Output of a DFT surrogate for real and hypothetical materials (not first-principles results).

Formula  Space group  Functional  Estimated band gap [eV]
Ga₂₃InZn₂₄O₂₄P₂₄  Cm  ML-hybrid DFT (HSE06)  1.52
Cr₁₀Gd₂Ac₃Sb₅O₃₀  R3  ML-hybrid DFT (HSE06)  3.36
GdAlBi₂O₆  Ibam  ML-hybrid DFT (HSE06)  3.40
Re₂SrO₈  P-3m1  ML-G0W0 with spin-orbit coupling  6.99
Pt₂Sr₅O₁₂  C2/m  ML-hybrid DFT (HSE06)  0.50
MgB₅₀C₂  P-42m  ML-HSEsol  2.38
Fe₇MnHf₄K₄O₃₂  P4/nmm  ML-hybrid DFT (HSE06)  0.86
Sn3(AlF4)2F4  P-3c1  ML-HSE06+D3  5.41
In₁₁TlAs₁₂  P3m1  ML-hybrid DFT (HSE06)  0.29
Y₅La₅Na₂Te₁₆  Pnma  ML-hybrid DFT (HSE06)  1.15
CaW₂O₉P₂  Pnma  ML-hybrid DFT (HSE06)  2.12
ScFrS₂  Cm  ML-hybrid DFT (HSE06)  2.65